Formula & Symmetry & System & Functional & Result \\
\hline
Fe-Ni-Pt compound FeNiPt$_3$ & C2/c & (110) surface plane & ML-r2SCAN meta-GGA & ΔE$_{ads}$(CH$_3$) at the r²SCAN level 0.38 eV \\
Y$_{11}$Se$_8$O$_8$ & P-4 & (112) surface plane & ML-RPBE & N adsorption energy (RPBE) -0.36 eV \\
Cu & Fm-3m & (111) surface & ML-RPBE & RPBE E$_{ad}$(HCOO) -0.63 eV \\
CaAl2ZrO6 & C2/c & (101) surface & ML-RPBE & C adsorption energy (RPBE) 4.59 eV \\
Sr-Au-In compound SrAuIn$_5$ & Cc & (110) surface plane & ML-r2SCAN meta-GGA & ΔE$_{ads}$(H$_2$O) at the r²SCAN level -0.68 eV \\
aluminum tin iridium carbide Al$_7$Sn$_4$Ir$_{14}$C & I4/mcm & (112) surface plane & an ML model of the study of adsorption in HSE06+D4 (starting from r2SCAN's structures) & ΔE$_{ads}$ of O (HSE06-D4) -0.23 eV \\
Sr3Ru4Si4 & Immm & (114) surface & an ML model of the study of adsorption in HSE06+D4 (starting from r2SCAN's structures) & ΔE$_{ads}$ of H (HSE06-D4) -1.09 eV \\
BaMnCu8Se7 & P4/mmm & (113) surface & ML-RPBE & H adsorption energy (RPBE) 0.46 eV \\